Crystal & Symmetry & Theory & Rms Fermi velocity [×10⁵ m/s] \\
\hline
Mn4 S16 Sn4 Sr3 Zn1 & Imma, no. 74 & ML-DFT (r2SCAN) & 1.96 \\